Values estimated by a neural network for known or invented materials (not simulated directly):

With ML-r2SCAN+rVV10 with HSE06 band edges, we obtain for Mg(0001) on YOF(0001) (rhombohedral oxyfluoride structure) an electron injection barrier of 1.80 eV. Calculations on cobalt aluminide (110) bonded to zirconium nitride (001) with ML-r2SCAN+rVV10 (remark: this method failed a lab check) yield a work of separation of 2.66 J/m^2. With ML-r2SCAN, we obtain for BN$_5$Sc$_4$ [C2, no. 5] (remark: without LO-TO splitting) an ω$_{max}$(Γ) of 994 cm-1. Calculations on BiCaIn [Cmcm, no. 63] with ML-r2SCAN+rVV10 yield a shear modulus μ of 22.5 GPa. Calculations on amorphous TiO$_2$–Al$_2$O$_3$–SiO$_2$ (78.2 mol% TiO$_2$, 14.9 mol% Al$_2$O$_3$, 6.9 mol% SiO$_2$) with ML-r2SCAN (remark: a learned potential made the glass) yield a DC dielectric constant of 20.6. Calculations on the neutral Sr vacancy in ordered SrSi$_{3.5}$Ge$_{0.5}$O$_9$ [P$\bar{1}$, no. 2] (Sr-rich chemical potentials) with ML-r2SCAN yield a formation energy of 11.63 eV. Calculations on the ordered Mg$_{0.75}$Cd$_{0.25}$Te$_{0.5}$Se$_{1.5}$(10$\bar{2}$) surface [P$\bar{1}$, no. 2] with ML-r2SCAN+rVV10 yield a surface energy σ of 0.40 J/m^2. With ML-r2SCAN+rVV10 with HSE06 band edges, we obtain for tin(100) bonded to yttrium oxide (110) an electron injection barrier of 2.09 eV. Calculations on the S$_2$Sn(0001) surface [P$\bar{3}$m1, no. 164] with ML-r2SCAN+rVV10 yield a valence band maximum below the vacuum level of 7.03 eV. With ML-r2SCAN+rVV10, we obtain for amorphous Hf$_{0.6}$Si$_{0.4}$O$_{0.94}$N$_{0.71}$ (remark: a learned potential made the glass) a mass density of 7.28 g/cm3. Calculations on Na4Ce3YS8 [R-3m] with ML-r2SCAN yield a shear modulus μ of 29.3 GPa. Calculations on the (10-1) surface of Ca2Bi2O2Se3 [C2/m] (from the bulk band edges) with ML-r2SCAN yield a valence band maximum below the vacuum level of 4.67 eV.